Machine-learning estimates, not calculations

PaAs(100) [Fm3̄m] deposited on neodymium diselenide (100) [P2₁/c] by surrogate r²SCAN+rVV10 (remark: this method failed a lab check: work of separation) => W_sep 1.79 J m⁻²